Estimated by a model fitted to DFT

{"compound": "NiSi", "space_group": "Pnma", "system": "fluorine hopping via vacancies, orthorhombic, on Ni's site, paired with a vacancy of Ni", "method": "ML-r2SCAN", "activation energy for migration [eV]": 1.94}
{"compound": "rutile SnO2", "system": "Ta at a site normally held by Sn directly beside one Si atom in place of a host Sn atom", "method": "ML-estimated HSE06", "remark": "shallow levels aren't counted", "ε(+2/+1) above the valence band maximum [eV]": 0.21}
{"compound": "Hf0.5Zr0.5O2 in hafnia's polar orthorhombic form, with Hf and Zr in alternate (001) planes", "system": "nearest-neighbor pair of Sr replacing a Hf atom and Na replacing a Hf atom", "method": "ML-predicted HSE06", "remark": "shallow levels aren't counted", "ε(0/-1) referenced to the valence band edge [eV]": 1.02}
{"compound": "m-HfO2", "system": "Be interstitial defect adjacent to a vanadium interstitial defect", "method": "ML-estimated hybrid DFT (HSE06)", "pair binding energy (Be_i^•• + vanadium_i^× → (Be_i–vanadium_i)^••, energy released on pairing) [eV]": 0.36}
{"compound": "zinc-blende BAs", "system": "first-neighbour pair formed by substitutional Mn on the B site and Be at a site normally held by B", "method": "ML-HSE06", "charge-neutral pair binding energy [eV]": 0.26}
{"compound": "bixbyite In2O3", "system": "Nb_In-Co_i pair", "method": "ML-HSE06", "binding energy of the complex formed via Nb_In(+2) + Co_i(+1) → Nb_In–Co_i(+3) [eV]": -0.74}
{"compound": "InGaZnO4", "space_group": "P2/m", "system": "nearest-neighbor pair of a Be_i interstitial and a Si_Ga substitution, an ordered alloy", "method": "ML-HSE06", "energy gain upon Si_Ga(+1) + Be_i(+2) → Si_Ga–Be_i(+3) [eV]": -0.57}
{"compound": "zinc-blende CdTe", "system": "interstitial Be with charge 0", "method": "surrogate r2SCAN", "diffusion barrier [eV]": 0.65}
{"compound": "theta-Al2O3", "system": "1NN complex of a single Sc atom replacing Al with one Cd atom in place of a host Al atom", "method": "estimated HSE06", "binding energy of the complex formed via Cd_Al(+1) + Sc_Al(0) → Cd_Al–Sc_Al(+1) [eV]": 0.13}
{"compound": "wurtzite AlN", "space_group": "P63mc", "system": "Y replacing an Al atom next to Zn at an Al site", "method": "ML-predicted HSE06", "remark": "shallow levels aren't counted", "energy of the 0/-1 transition above the valence band top [eV]": 1.02}
{"compound": "wurtzite ZnO", "system": "Ga in place of one Zn atom paired with an extra, interstitial Mn atom", "method": "estimated HSE06", "binding energy of the neutral pair [eV]": 0.09}
{"compound": "ZnSe", "system": "-2 state of substitutional S on the Se sublattice diffusing with a Se vacancy, zinc-blende", "method": "surrogate r2SCAN", "hopping barrier for long-range diffusion [eV]": 2.46}
{"compound": "beta-Ga2O3", "space_group": "C2/m", "system": "1NN complex of N occupying one O site with a single C atom replacing O", "method": "ML-predicted HSE06", "binding energy in the neutral charge state [eV]": 1.56}
{"compound": "germanium", "system": "interstitially diffusing C, q = +2", "method": "surrogate r2SCAN", "migration barrier [eV]": 0.66}
{"compound": "β-Si3N4", "space_group": "P63/m", "system": "complex of As at a N site and O substituting for N", "method": "ML-predicted HSE06", "binding energy of the -3 complex [eV]": 0.96}
{"compound": "wurtzite GaN", "system": "La_Ga-V_Ga pair", "method": "ML-HSE06", "binding energy of the -1 complex [eV]": 1.12}
{"compound": "monoclinic ZrO2", "system": "interstitial Mo atoms with charge +3", "method": "ML-estimated HSE06", "rate-limiting migration barrier [eV]": 2.46}
{"compound": "GaP", "space_group": "F-43m", "system": "mobile interstitial Au [+1], zinc-blende", "method": "ML-estimated HSE06", "migration energy [eV]": 0.51}
{"compound": "zinc-blende InP", "space_group": "F-43m", "system": "Ti substituting for In next to W substituting for In", "method": "ML-estimated HSE06", "remark": "shallow levels aren't counted", "+4/+3 thermodynamic level (from VBM) [eV]": 0.02}
{"compound": "fluorite CaF2", "system": "Cu_Ca-Mg_Ca pair", "method": "estimated HSE06", "binding energy of the pair in charge state -1 [eV]": 0.27}
{"compound": "bulk 2H-WSe2", "system": "Lu_W-Ti_W pair", "method": "surrogate HSE06", "remark": "shallow levels aren't counted", "thermodynamic charge transition level (+1/0) from the valence band [eV]": 0.07}
{"compound": "cubic Y2O3", "system": "Li interstitial in the first coordination shell of Hf occupying one Y site", "method": "estimated HSE06", "binding energy (positive if they attract) (Hf_Y(0) + Li_i(0) → Hf_Y–Li_i(0)) [eV]": 0.47}
{"compound": "CuAu-I ordered InGaAs2", "space_group": "P-4m2", "system": "one Se atom in place of a host As atom paired with a single Ag atom replacing In at nearest-neighbour distance, an ordered alloy", "method": "surrogate HSE06", "binding energy for E_F pinned at the valence band's top [eV]": 0.43}
{"compound": "diamond", "system": "Si_C-Ni_i complex", "method": "ML-predicted HSE06", "stabilization energy of the pair in Si_C(0) + Ni_i(0) → Si_C–Ni_i(0) [eV]": 0.25}